Learned estimates of DFT results for real and hypothetical materials (not simulated directly).

orthorhombic BaCuLuSeS₂ (Cmcm, orthorhombic) | ML-r2SCAN | mean acoustic wave velocity 2.53 km/s